Machine-learning estimates, not calculations

Formula & Symmetry & System & Functional & Result \\
\hline
Hf0.5Zr0.5O2 in hafnia's polar orthorhombic form, with Hf and Zr in alternate (001) planes & - & cadmium in place of one hafnium atom paired with gallium substituting for hafnium & ML-HSE06 & complex binding energy, Cd_Hf(0) + Ga_Hf(-1) → Cd_Hf–Ga_Hf(-1) 0.68 eV \\
α-quartz SiO2 & - & 1NN complex of the Cu interstitial with the As-on-Si substitution & ML-estimated HSE06 & energy gain upon As_Si(+1) + Cu_i(+1) → As_Si–Cu_i(+2) -1.22 eV \\
o-HfO2 & Pca21 & substitutional Lu on the Hf site with Sn substituting for Hf as its nearest neighbour & ML-HSE06 & fixed-charge binding energy for Lu_Hf(0) + Sn_Hf(0) → Lu_Hf–Sn_Hf(0) 0.14 eV \\
bulk 2H-MoS2 & - & one Ta atom in place of a host Mo atom and an interstitial S atom on neighbouring sites & ML-predicted HSE06 & binding energy (positive if they attract) (Ta_Mo(-1) + S_i(+1) → Ta_Mo–S_i(0)) 0.84 eV \\
β-Si3N4 & - & C_N-Li_Si pair & ML-predicted HSE06 & binding energy associated with C_N(+1) + Li_Si(+1) + h⁺ → C_N–Li_Si(+3) 3.83 eV \\
wurtzite GaN & - & extra, interstitial Ga atom next to a N interstitial & ML-HSE06 & binding energy when E_F lies at the valence band's top -1.3 eV \\
CaF2 & Fm-3m & substitutional Cl on the F site and Si substituting for Ca on neighbouring sites & ML-predicted HSE06 & binding energy, neutral complex from neutral partners 1.1 eV \\
diamond cubic elemental silicon & - & complex of a nickel interstitial defect and vanadium at a substitutional site & ML-predicted HSE06 & association energy ((vanadium$_{\mathrm{Si}}$–Ni$_{\mathrm{i}}$)$^{+}$ from vanadium$_{\mathrm{Si}}^{+}$ + Ni$_{\mathrm{i}}^{0}$, energy released on pairing) 0.26 eV \\
zinc-blende SiGe & F-43m & Al_Ge-F_i complex, an ordered alloy & estimated HSE06 & neutral binding energy 1.8 eV \\
3C-SiC & F-43m & vacancy on the silicon site next to interstitial iron & surrogate HSE06 & pair binding energy at total charge +1 3.2 eV \\
monoclinic ZrO2 & P21/c & Y on the Zr sublattice and In occupying one Zr site on neighbouring sites & ML-HSE06 & pair binding energy for a Fermi level at the conduction band's bottom -0.12 eV \\
rutile SnO2 & - & substitutional Cl on the O sublattice paired with the Sn vacancy & ML-estimated HSE06 & binding energy (positive if they attract) (Cl_O(+1) + v_Sn(-1) → Cl_O–v_Sn(0)) 2.79 eV \\
hafnon, HfSiO4 & - & P_Si substitutional defect paired with a single N interstitial at nearest-neighbour distance & estimated HSE06 & binding energy (positive if they attract) (P_Si(+1) + N_i(-1) → P_Si–N_i(0)) 0.82 eV \\
diamond (carbon) & - & Fe at an interstitial site neighboring vanadium at an interstitial site & ML-estimated hybrid DFT (HSE06) & binding energy of the complex (positive = bound) for n-type limit, E$_{F}$ = E$_{c}$ 2.39 eV \\
ZB GaAs & - & nearest-neighbour pair of substitutional Re on the Ga site and one Be atom in place of a host Ga atom & ML-predicted HSE06 & defect-pair binding energy for Be_Ga(-1) + Re_Ga(0) → Be_Ga–Re_Ga(-1) 0.03 eV \\
β-Ga2O3 & C2/m & nearest-neighbor pair of selenium substituting for oxygen and aluminum at a gallium site & ML-estimated HSE06 & binding energy (positive if they attract) (Fermi level at the conduction band's bottom) -0.14 eV \\
C-type Sc2O3 & - & substitutional Ti on the Sc site next to the Zr_Sc substitutional defect & ML-predicted HSE06 & binding energy (positive if they attract) (Ti_Sc(+1) + Zr_Sc(+1) → Ti_Sc–Zr_Sc(+2)) -0.15 eV \\
bixbyite In2O3 & - & S on O's site next to interstitial F & surrogate HSE06 & binding energy (Fermi level at the host's own trapped hole's level) 1.41 eV \\
zinc-blende InP & F-43m & complex of substitutional Li on the In site and the Zr-on-In substitution at nearest-neighbour separation & surrogate HSE06 & stabilization energy of the pair in Li_In(-2) + Zr_In(+1) → Li_In–Zr_In(-1) 0.63 eV \\
monoclinic IGZO & P2/m & vanadium interstitial defect adjacent to a La atom occupying a Zn lattice site, ordered alloy & ML-predicted HSE06 & E_bind (Fermi energy at the valence band edge, energy cost of separating the pair) -1.01 eV \\
diamond-cubic Ge & Fd-3m & complex of C replacing a Ge atom and Te on the Ge site & ML-estimated HSE06 & binding energy in the neutral charge state 0.42 eV \\
theta-Al2O3 & - & complex of one Mg atom in place of a host Al atom and the Ta_Al substitutional defect at nearest-neighbour separation & surrogate HSE06 & charge-neutral pair binding energy 5.12 eV \\
zircon (ZrSiO4) & - & P_Si-Ti_Zr pair & ML-predicted HSE06 & energy gain upon P_Si(+1) + Ti_Zr(-1) → P_Si–Ti_Zr(0) 0.53 eV \\
cubic GaP & - & Te_P substitutional defect next to a single Na atom replacing Ga & estimated HSE06 & binding energy (attraction positive) for Na_Ga(-2) + Te_P(+1) → Na_Ga–Te_P(-1) 0.98 eV \\
cuprite (Cu2O) & - & substitutional molybdenum on the copper sublattice next to nitrogen at an oxygen site & ML-HSE06 & binding energy for Mo_Cu(+1) + N_O(-1) → Mo_Cu–N_O(0) 1.02 eV \\
wurtzite BeO & - & complex of Re replacing a Be atom and interstitial K & ML-HSE06 & binding energy (attraction positive) for Re_Be(-1) + K_i(+1) → Re_Be–K_i(0) 1.42 eV \\
wurtzite ZnO & - & Al at a Zn site next to Fe on the Zn site & estimated HSE06 & fixed-charge binding energy for Al_Zn(+1) + Fe_Zn(0) → Al_Zn–Fe_Zn(+1) 0.04 eV \\
wurtzite AlN & - & Al_N-As_N pair & ML-HSE06 & E_B (neutral) 0.88 eV \\
bixbyite Y2O3 & - & substitutional sulfur on the oxygen sublattice next to a manganese atom at an interstitial site & surrogate HSE06 & binding energy for S_O(0) + Mn_i(0) → S_O–Mn_i(0) 0.31 eV \\
CuAu-I ordered InGaAs2 & - & nearest-neighbour pair of Al on the Ga sublattice and the Ga vacancy, an ordered alloy & surrogate HSE06 & binding energy (positive if they attract) (between neutral defects) 0.05 eV \\